Machine-learning estimates, not calculations

At the ML-predicted r2SCAN+rVV10 level, a film of PdCoO₂ (0001) (R3̄m) on YCuS₂ (100) (Pnma) (remark: this method failed a lab check: work of separation) shows a work of separation of 2.26 J m⁻².
At the ML-predicted r2SCAN+rVV10 level, a film of WO₃ (001) (P4/nmm) on Sb₂Te₃ (0001) (R3̄m) shows a work of separation of 0.28 J m⁻².
At the ML-predicted r2SCAN+rVV10 level, a Cr (110)/OsO₂ (110) stack (remark: this method has passed no lab check, and failed one on pairs that react) shows a work of separation of 3.97 J m⁻².
At the ML-predicted r2SCAN+rVV10 level, a film of Mo₃Ga (110) (Pm3̄n) on Cu (100) (Fm3̄m) shows a work of separation of 3.92 J m⁻².
According to ML-predicted r2SCAN+rVV10, a film of Sc₂C (0001) (P3̄m1) on SrNbO₃ (010) (Pnma) has a work of separation of 2.22 J m⁻².
According to ML-predicted r2SCAN+rVV10, a film of MoSi₂ (001) (I4/mmm) on RbNdSe₂ (101̄4) (R3̄m) (remark: this method failed a lab check: work of separation) has a work of separation of 0.89 J m⁻².
At the ML-predicted r2SCAN+rVV10 level, a film of Ge₄As₂Te₇ (0001) (R3̄m) on KErS₂ (0001) (R3̄m) shows a work of separation of 0.27 J m⁻².
At the ML-predicted r2SCAN+rVV10 level, P63/mmc Ta2AlC(0001) on F-43m InSb(100) (remark: this method failed a lab check: work of separation) shows a work of separation of 2.74 J m⁻².
At the ML-predicted r2SCAN+rVV10 level, a film of Nd₂O₂Te (103) (I4/mmm) on CuCrO₂ (11̄02) (R3̄m) shows a work of separation of 1.08 J m⁻².
At the ML-predicted r2SCAN+rVV10 level, a Ce (111)/Ti-terminated Ti₂SC (0001) stack (remark: this method has passed no lab check, and failed one on pairs that react) shows a work of separation of 2.9 J m⁻².
At the ML-predicted r2SCAN+rVV10 level, a film of Gd₂BiO₂ (001) (I4/mmm) on Nb₆C₅ (021) (C2/m) shows a work of separation of 2.76 J m⁻².
According to ML-predicted r2SCAN+rVV10, a film of IrGe₄ (101̄0) (P3₁21) on LaRh (010) (Cmcm) has a work of separation of 2.43 J m⁻².
At the ML-predicted r2SCAN+rVV10 level, Pm-3m TiRe(110) on I-42d CuInTe2(110) (remark: this method failed a lab check: work of separation) shows a work of separation of 2.41 J m⁻².
At the ML-predicted r2SCAN+rVV10 level, a film of Nb₃Sn (111) (Pm3̄n) on PdHg (110) (P4/mmm) shows a work of separation of 2.79 J m⁻².
According to ML-predicted r2SCAN+rVV10, a film of TaN (101̄0) (P6̄m2) on K₃As (101̄1) (P6₃/mmc) (remark: this method failed a lab check: work of separation) has a work of separation of 0.79 J m⁻².
At the ML-predicted r2SCAN+rVV10 level, Sr(001) on CaO(001) (rock salt structure) (remark: this method failed a lab check: a work of adhesion's change between two substrates) shows a work of separation of 0.35 J m⁻².
At the ML-predicted r2SCAN+rVV10 level, a film of PtTe₂ (0001) (P3̄m1) on Nb₂AlC (0001) (P6₃/mmc) shows a work of separation of 2.42 J m⁻².
At the ML-predicted r2SCAN+rVV10 level, a Pd (111)/TiSi (001) stack (remark: this method has passed no lab check, and failed one on pairs that react) shows a work of separation of 4.19 J m⁻².
According to ML-predicted r2SCAN+rVV10, a film of ZrRu (100) (Pm3̄m) on NiAs (101̄1) (P6₃/mmc) has a work of separation of 3.77 J m⁻².
According to ML-predicted r2SCAN+rVV10, a film of Sr₃SiO (010) (Pnma) on CaO₂ (001) (I4/mmm) has a work of separation of 1.28 J m⁻².
According to ML-predicted r2SCAN+rVV10, a film of V₅Si₃ (110) (I4/mcm) on TiC (100) (Fm3̄m) has a work of separation of 3.44 J m⁻².
At the ML-predicted r2SCAN+rVV10 level, a film of TbHg (110) (Pm3̄m) on AlB₂ (101̄1) (P6/mmm) shows a work of separation of 2.37 J m⁻².
At the ML-predicted r2SCAN+rVV10 level, an AgMg (110)/Ti-terminated TiB₂ (0001) stack (remark: this method has passed no lab check, and failed one on pairs that react) shows a work of separation of 3.2 J m⁻².
At the ML-predicted r2SCAN+rVV10 level, I4/m Zr5Te4(110) on Pm-3m CoGa(110) shows a work of separation of 1.46 J m⁻².